Machine-learning estimates, not calculations

bulk 2H-MoS2, Ni_Mo-O_i pair by ML-predicted HSE06 -> binding energy (positive if they attract) (Fermi level at the conduction band's bottom) 0.19 eV
Hf0.5Zr0.5O2 in hafnia's polar orthorhombic form, with Hf and Zr in alternate (001) planes, substitutional Ti on the Zr sublattice beside Na on the Hf site by ML-predicted HSE06 -> pair binding energy for a Fermi level at the conduction band's bottom -0.75 eV
4H-SiC, Cl on C's site next to In on C's site by estimated HSE06 -> binding energy (positive if they attract) (Cl_C(0) + In_C(-1) → Cl_C–In_C(-1)) 0.5 eV
zinc-blende GaAs (space group F-43m), nearest-neighbour pair of Mg at a site normally held by Ga and the Sr-on-Ga substitution by surrogate HSE06 -> energy released by the reaction Mg_Ga(-1) + Sr_Ga(0) → Mg_Ga–Sr_Ga(-1) 0.13 eV
α-quartz SiO2 (space group P3221), nearest-neighbor pair of a copper interstitial and a niobium atom occupying a silicon site by estimated HSE06 -> binding energy of the pair in charge state +2 -0.76 eV
diamond cubic Si (space group Fd-3m), nearest-neighbor pair of palladium in place of one silicon atom and gold substituting for silicon by ML-estimated HSE06 -> neutral-state association energy 1.51 eV
wurtzite ZnO, complex of substitutional S on the O sublattice and interstitial Ni by ML-HSE06 -> binding energy of the neutral pair 0.15 eV
rhombohedral LaAlO3, complex of substitutional O on the La site and the Na-on-La substitution at nearest-neighbour separation by ML-predicted HSE06 -> defect-pair binding energy for Na_La(-2) + O_La(-2) → Na_La–O_La(-4) -0.16 eV
β-Ga2O3 (space group C2/m), extra K atom between lattice sites in the first coordination shell of a single Nb atom replacing Ga by ML-estimated HSE06 -> binding energy in the neutral charge state 0.11 eV
cubic Y2O3, nearest-neighbor pair of F replacing an O atom and Ag in place of one Y atom by ML-HSE06 -> binding energy (positive if they attract) (Ag_Y(-2) + F_O(-1) → Ag_Y–F_O(-3)) 0.31 eV
α-Al2O3, Br-on-O substitution as a nearest neighbour of interstitial H by ML-HSE06 -> binding energy (positive if they attract) (Br_O(+1) + H_i(+1) → Br_O–H_i(+2)) 0.1 eV
bixbyite In2O3, vacancy of In next to interstitial Li by estimated HSE06 -> binding energy (positive if they attract) (Fermi level at the host's own trapped hole's level) 0.11 eV